Estimates from a network trained on simulations for materials that may not exist

Dy6InS4 [C2/m] by ML-r2SCAN meta-GGA => plasma frequency 2.6 eV
Si3Ni2GePt2 [P4/mmm, no. 123], (101) surface by ML-r2SCAN meta-GGA => surface energy 1.0 J/m²
In0.8125Ga0.1875As0.875Sb0.125/Al0.5625Ga0.4375As0.375Sb0.625 heterojunction, coherently strained to (001)-oriented In0.81Al0.19As by ML-HSE06 + SOC (remark: this method failed a lab check) => electron barrier from the first layer into the second 1.1 eV
rock-salt LiI (110)/mullite-type Bi2Al4O9 (001) interface by ML-r2SCAN+rVV10 (remark: this method failed a lab check) => work of separation 0.5 J/m²
Li3LaAs2 [Pbcn, no. 60] by ML-r2SCAN, quasi-harmonic to first order => mean linear thermal expansion at 300 K by r2SCAN 19 10⁻⁶/K
Sm2Rh2Zn [Immm, no. 71], (101) surface by ML-r2SCAN meta-GGA => work function 3.0 eV
amorphous SiO2/HfO2 with an oxide layer of 50% Ac and 50% Ta by ML-r2SCAN meta-GGA (remark: a learned potential made the glass; this method failed a lab check; the HfO2 is largely crystalline) => threshold shift -0.38 V
Li2TiF6 [P-62m, no. 189] by ML-r2SCAN meta-GGA => hole mass 6 m_e
Y2Co3 [Immm, no. 71] by ML-r2SCAN meta-GGA => bulk modulus 91 GPa
BaHf0.75Sn0.25O3/NaNbO3 heterojunction, coherently strained to (001)-oriented PbSn0.5Ti0.5O3 by an ML model of a dielectric-dependent hybrid + SOC (remark: this method failed a lab check) => electron barrier from the first layer into the second -2.7 eV
a-HfO2–ZnO (85 mol% HfO2, 15 mol% ZnO) by ML-r2SCAN+rVV10 (remark: a learned potential made the glass) => Young's modulus 144 GPa
a-SiO2/a-HfO2 (oxide layer: 75% Ca + 25% In) by ML-r2SCAN meta-GGA (remark: a learned potential made the glass; this method failed a lab check; the HfO2 is largely crystalline) => threshold shift -0.73 V